ML estimates for real and hypothetical materials

[ML-r²SCAN+rVV10] Sr6Te5Se (C2/m, #12), (4 0 -1) surface, from the bulk band edges: valence band maximum below the vacuum level = 4.72 eV